{"formula": "Cu3Au (111)/LiCl (110) (rock salt type)", "xc": "ML-r2SCAN+rVV10", "remark": "this method failed a lab check", "Young's contact angle [deg]": 133}
{"formula": "Ce (111)/HfO2 (001) (tetragonal zirconia structure)", "xc": "ML-r2SCAN+rVV10", "remark": "this method failed a lab check", "Young's contact angle [deg]": 70}
{"formula": "Y (0001)/Ca-terminated CaTiO3 (010) (orthorhombic perovskite type)", "xc": "ML-r2SCAN+rVV10", "remark": "this method failed a lab check", "Young's contact angle [deg]": 52}
{"formula": "Bi (0001)/CaO (001) (rock salt type)", "xc": "ML-r2SCAN+rVV10", "remark": "this method failed a lab check", "Young's contact angle [deg]": 83}
{"formula": "Fe (110)/SrF2 (111) (fluorite type)", "xc": "ML-r2SCAN+rVV10", "remark": "this method failed a lab check", "Young's contact angle [deg]": 143}
{"formula": "Ga (010)/PtCoO2 (11−20) (delafossite type)", "xc": "ML-r2SCAN+rVV10", "remark": "this method failed a lab check", "Young's contact angle [deg]": 34}
{"formula": "Pd (001)/TaN (10−11) (ε-TaN structure)", "xc": "ML-r2SCAN+rVV10", "remark": "this method failed a lab check", "Young's contact angle [deg]": 34}
{"formula": "CuPd(110) on Ta2B(101) (CuAl2 structure)", "xc": "ML-r2SCAN+rVV10", "remark": "this method failed a lab check", "Young's contact angle [deg]": 1}
{"formula": "Au (001)/Sr-terminated SrVO3 (001) (cubic perovskite type)", "xc": "ML-r2SCAN+rVV10", "remark": "this method failed a lab check", "Young's contact angle [deg]": 95}
{"formula": "Sn (100)/GeO2 (0001) (quartz structure)", "xc": "ML-r2SCAN+rVV10", "remark": "this method failed a lab check", "Young's contact angle [deg]": 119}
{"formula": "Fe (110)/TiSi2 (010) (C54 structure)", "xc": "ML-r2SCAN+rVV10", "remark": "this method failed a lab check", "Young's contact angle [deg]": 69}
{"formula": "K(110) on BaF2(110) (fluorite structure)", "xc": "ML-r2SCAN+rVV10", "remark": "this method failed a lab check", "Young's contact angle [deg]": 24}
{"formula": "Pt (001)/HfC (001) (rock salt type)", "xc": "ML-r2SCAN+rVV10", "remark": "this method failed a lab check", "Young's contact angle [deg]": 63}
{"formula": "CoAl(110) on HfSiO4(100) (zircon structure)", "xc": "ML-r2SCAN+rVV10", "remark": "this method failed a lab check", "Young's contact angle [deg]": 129}
{"formula": "Pb (001)/NaTaO3 (010) (orthorhombic perovskite type)", "xc": "ML-r2SCAN+rVV10", "remark": "this method failed a lab check", "Young's contact angle [deg]": 106}
{"formula": "Ni (111)/NiSi (011) (MnP type)", "xc": "ML-r2SCAN+rVV10", "remark": "this method failed a lab check", "Young's contact angle [deg]": 58}
{"formula": "Pt3Sn(111) on C-ended W2C(110) (ζ-Fe2N structure)", "xc": "ML-r2SCAN+rVV10", "remark": "this method failed a lab check", "Young's contact angle [deg]": 46}
{"formula": "Ag(001) on Ti-ended TiB2(0001) (aluminium diboride structure)", "xc": "ML-r2SCAN+rVV10", "remark": "this method failed a lab check", "Young's contact angle [deg]": 0}
{"formula": "Ta(110) on GaPO4(01−12) (berlinite structure)", "xc": "ML-r2SCAN+rVV10", "remark": "this method failed a lab check", "Young's contact angle [deg]": 100}
{"formula": "Ag (001)/BN (0001) (layered boron nitride structure)", "xc": "ML-r2SCAN+rVV10", "remark": "this method failed a lab check", "Young's contact angle [deg]": 132}
{"formula": "Al3Sc (111)/TiO2-terminated BaTiO3 (001) (cubic perovskite type)", "xc": "ML-r2SCAN+rVV10", "remark": "this method failed a lab check", "Young's contact angle [deg]": 81}
{"formula": "Au (111)/YPO4 (100) (zircon type)", "xc": "ML-r2SCAN+rVV10", "remark": "this method failed a lab check", "Young's contact angle [deg]": 121}
{"formula": "Cr(110) on Sr-ended SrSnO3(010) (orthorhombic perovskite structure)", "xc": "ML-r2SCAN+rVV10", "remark": "this method failed a lab check", "Young's contact angle [deg]": 130}
{"formula": "Be (0001)/CeO2 (111) (fluorite type)", "xc": "ML-r2SCAN+rVV10", "remark": "this method failed a lab check", "Young's contact angle [deg]": 102}
{"formula": "TiAl(101) on Zr-ended CaZrO3(010) (orthorhombic perovskite structure)", "xc": "ML-r2SCAN+rVV10", "remark": "this method failed a lab check", "Young's contact angle [deg]": 100}
{"formula": "Os (0001)/B-terminated HfB2 (0001) (aluminium diboride type)", "xc": "ML-r2SCAN+rVV10", "remark": "this method failed a lab check", "Young's contact angle [deg]": 63}
{"formula": "AgMg (110)/YF3 (111) (β-YF3 type)", "xc": "ML-r2SCAN+rVV10", "remark": "this method failed a lab check", "Young's contact angle [deg]": 108}
{"formula": "W(110) on PdSi(011) (MnP structure)", "xc": "ML-r2SCAN+rVV10", "remark": "this method failed a lab check", "Young's contact angle [deg]": 90}
{"formula": "Ti (0001)/MgAl2O4 (001) (spinel type)", "xc": "ML-r2SCAN+rVV10", "remark": "this method failed a lab check", "Young's contact angle [deg]": 110}
{"formula": "Sn (100)/Ti-terminated Ti2AlN (0001) (211 MAX type)", "xc": "ML-r2SCAN+rVV10", "remark": "this method failed a lab check", "Young's contact angle [deg]": 0}
{"formula": "CoAl (110)/Sr2TiO4 (001) (K2NiF4 type)", "xc": "ML-r2SCAN+rVV10", "remark": "this method failed a lab check", "Young's contact angle [deg]": 128}
{"formula": "In (101)/YB6 (111) (calcium hexaboride type)", "xc": "ML-r2SCAN+rVV10", "remark": "this method failed a lab check", "Young's contact angle [deg]": 32}